P6/mmm BaAg₅(10-10)/C2/c Al₂Ge₂O₇(110) by ML-r²SCAN+rVV10 with HSE06 band edges (remark: this method failed a lab check) → φBn 1.13 eV
TbNi2B2C [I4/mmm], (112) surface by ML-r2SCAN meta-GGA → Ead of Cl using r²SCAN -2.11 eV
amorphous Sb₃₈Se₁₈S₄₄ (at.%) by ML-r²SCAN+D3 (remark: a learned potential made the glass) → formation energy per atom (ΔEf) -0.20 eV atom⁻¹
Zn9GeS10 [C2221] by ML-HSEsol → optical dielectric constant 5.74
NiZn on AlN(0001) by ML-r²SCAN with HSE06 band edges (remark: this method failed a lab check) → φBn 2.56 eV
MgVAl2 [I4/mmm] by ML-r2SCAN meta-GGA → modulus of rigidity (G) 63 GPa
I4/m Nb₅Se₄(110)/Pbam Ca₂SnO₄(101) by ML-r²SCAN+rVV10 with HSE06 band edges (remark: this method failed a lab check) → φBn 0.93 eV
Mn in Cu at 800 K by ML-r2SCAN meta-GGA → ΔG_seg at grain boundaries -0.23 eV
trigonal lanthanum orthoniobate [P3₁21, #152], F(O) by ML-HSE06 hybrid DFT (remark: further charges may be stable) → (+/0) thermodynamic transition level above the valence band edge 4.50 eV
Pr2SGe2 [C2/c], (20-1) surface by an ML model of the study of adsorption in HSE06 (starting from r²SCAN's structures) → energy of fluorine adsorption with the Heyd–Scuseria–Ernzerhof (HSE06) functional -1.80 eV
monoclinic C₈H₈ClNO₂ [P2₁, #4] by ML-r²SCAN+rVV10 → electron effective mass 6.1 mₑ
cubic Pd1 Pt2 Se4 [Fd-3m, #227] by ML-HSE06 hybrid DFT → estimated VBM–CBM gap 0.00 eV
P63/mmc AuSn(10-10) on R-3c InF3(01-12), fit 2 by ML-r²SCAN+rVV10 (remark: this method failed a lab check) → W_sep 0.63 J m-2
orthorhombic calcium metavanadate [Pbcn, #60], (010) face by ML-r2SCAN meta-GGA → VBM depth below vacuum 7.95 eV
tetragonal strontium nitride fluoride [I4₁/amd, #141] by ML-HSE06 hybrid DFT → estimated VBM–CBM gap 1.98 eV
RhGa/CdZnTe₂(001) by ML-r²SCAN with HSE06 band edges (remark: this method failed a lab check) → φBn 0.72 eV
rhombohedral Bi1 S6 Tm2 Y1 [R3m, #160], Mg(Bi) by ML-r²SCAN+rVV10 with HSE06 band edges (remark: further charges may be stable; 4f levels left out) → acceptor ionization energy (0/-) 0.25 eV
Tl2AgGa3Al4S12 [P1] by ML-r2SCAN meta-GGA → modulus of rigidity (G) 16.1 GPa
Al8Ag8TeSe7S8 [P-1] by ML-r²SCANh → estimated VBM–CBM gap 2.54 eV
monoclinic B2 Na5 O13 P3 [P2₁, #4] by ML-r2SCAN meta-GGA → optical dielectric constant 2.32
β-Al₀.₅Ga₁.₅O₃/β-Al₁.₂₅In₀.₅Ga₀.₂₅O₃ heterojunction, (010) orientation, at the in-plane lattice constant of β-Al₀.₇₅Ga₁.₂₅O₃ by an ML model of a dielectric-dependent hybrid + spin-orbit coupling (remark: this method failed a lab check) → VBM of the first layer relative to the second layer 0.17 eV
tetragonal Ag1 F1 Ra1 Te1 [P4/nmm, #129] by ML-r2SCAN meta-GGA (remark: without LO-TO splitting) → highest-frequency Γ mode without LO–TO splitting 221 cm^-1
cubic Ag1 Ge1 Ru2 [Fm-3m, #225] by ML-r2SCAN meta-GGA → ωp 5.80 eV
rhombohedral Au2 Pd11 Sb1 Sc1 Y1 [R-3m, #166] by ML-r2SCAN meta-GGA → K0 152 GPa
Ti₂Cu₃/BAs(001) by ML-r²SCAN with HSE06 band edges (remark: this method failed a lab check) → φBn 1.05 eV
triclinic Hf1 O17 Sr4 Ti1 W3 [P-1, #2], hafnium vacancy (V(Hf)) diffusion, ion charge: 2, path: the easiest by ML-r²SCAN on a learned potential's paths → migration energy 2.63 eV
orthorhombic La2 Ni1 Si3 [Fmmm, #69] by ML-r2SCAN meta-GGA → K0 98 GPa
monoclinic Al3 Cu1 Na4 Sn8 [C2/m, #12] by ML-r²SCAN+rVV10 → formation energy -0.11 eV atom⁻¹
cubic Sb2 Se1 Ta7 [Fm-3m, #225] by ML-HSE06 hybrid DFT → estimated VBM–CBM gap 0.00 eV
monoclinic Mg2 N3 Ta1 [P2₁/c, #14], (011) face, from the bulk band edges by ML-HSE06 hybrid DFT → VBM depth below vacuum 4.73 eV
AgCaIn2V3O12 [C2/c] by ML-DFT (PBEsol) → estimated VBM–CBM gap 1.96 eV
I4/mmm Rb2CaH4(001) on Fm-3m PbTe(100) by ML-r²SCAN+rVV10 with HSE06 band edges → VBM of the film relative to the substrate -1.58 eV